Approximate values from a learned model for possibly hypothetical materials:

crystal	symmetry	functional	remark	result
amorphous (SiO2)0.913(Al2O3)0.087	-	ML-r2SCAN	a learned potential made the glass	formation energy per atom -2.93 eV/atom
(112)-oriented ZrAl2Si surface	I-4m2, no. 119	ML-r2SCAN	-	γ_surf 1.38 J/m²